Surrogate-model predictions

ML-r2SCAN+rVV10 predicts that R-3m NaYS2(0001) on Cmcm BaCu4S3(010) has a work of interfacial separation of 1.08 J/m2.

ML-r2SCAN+rVV10 predicts that a film of Pm-3n V3Si(111) on P-6m2 WC(11-20) has a work of interfacial separation of 4.95 J/m2.

ML-r2SCAN+rVV10 gives a film of Pm-3m ScPt(111) on Pm-3n W(111) a work of interfacial separation of 4.09 J/m2.

ML-r2SCAN+rVV10 predicts that a film of P6_3/mmc TiSe(10-10) on P-3m1 HfTe2(0001) has a work of interfacial separation of 0.31 J/m2.

ML-r2SCAN+rVV10 gives Pd(111) deposited on ThO2(111) (remark: this method failed a lab check: a work of adhesion's change between two substrates) a work of separation (WoS) of 1.31 J/m2.

ML-r2SCAN+rVV10 gives a film of P6/mmm AlB2(10-12) on R3m NiS(11-20) a work of interfacial separation of 1.92 J/m2.

ML-r2SCAN+rVV10 gives a film of I4mm Pb2ZrTiO6(100) [perovskite (110)] on Fm-3m LiF(100) a work of interfacial separation of 0.5 J/m2.

ML-r2SCAN+rVV10 predicts that a film of Fd-3m MgCu2(100) on Pm-3m NbRh3(100) has a work of interfacial separation of 3.67 J/m2.